Estimated by a model fitted to DFT

formula	method	remark	result
AlP (111)A with a WN (0001) overlayer	ML-r2SCAN+rVV10	this method failed a lab check: work of separation	work of separation (WoS) 3.69 J/m2
Li (100) with a Ti5Si4 (101) overlayer	ML-r2SCAN+rVV10	-	work of separation (WoS) 2 J/m2
Rb2PtS2 (001) with a Pt2Ge (10-10) overlayer	ML-r2SCAN+rVV10	this method failed a lab check: work of separation	work of separation (WoS) 0.59 J/m2
Pd (110) with a Ta3Al2C (110) overlayer	ML-r2SCAN+rVV10	-	work of separation (WoS) 5.34 J/m2
CsF (100) with an AgAlS2 (101) overlayer	ML-r2SCAN+rVV10	-	work of separation (WoS) 0.46 J/m2
Cmcm YGe3(010) on R-3m NaHoS2(0001)	ML-r2SCAN+rVV10	this method failed a lab check: work of separation	work of separation (WoS) 0.99 J/m2
Sc3InN (111) with a HfTe2 (0001) overlayer	ML-r2SCAN+rVV10	-	work of separation (WoS) 1.1 J/m2
TiO2 (110) [P42/mnm] with a VIr3 (100) overlayer	ML-r2SCAN+rVV10	this method failed a lab check: work of separation	work of separation (WoS) 2.2 J/m2
WSe2 (0001) with a Zr2InN (0001) overlayer	ML-r2SCAN+rVV10	this method failed a lab check: work of separation	work of separation (WoS) 1.79 J/m2
BeO2H2 (001) with a TiTc (100) overlayer	ML-r2SCAN+rVV10	this method failed a lab check: work of separation	work of separation (WoS) 2.35 J/m2
PdSi (101) with a Li (111) overlayer	ML-r2SCAN+rVV10	-	work of separation (WoS) 2.3 J/m2
Ca(111) on ZrO2(001) (baddeleyite structure)	ML-r2SCAN+rVV10	this method failed a lab check: a work of adhesion's change between two substrates	interfacial cleavage energy 1.7 J/m2
Pm-3m ScPd3(110) on Pnma CaTiO3(010)	ML-r2SCAN+rVV10	this method failed a lab check: work of separation	work of separation (WoS) 1.83 J/m2
TmOI (001) with an OsAl2 (001) overlayer	ML-r2SCAN+rVV10	-	work of separation (WoS) 0.48 J/m2
ZnPdF6 (0001) with a cubic ZrO2 (111) overlayer	ML-r2SCAN+rVV10	-	work of separation (WoS) 0.9 J/m2
P6/mmm HfB2(10-11) on P63/mmc Hf(10-10)	ML-r2SCAN+rVV10	-	work of separation (WoS) 3.96 J/m2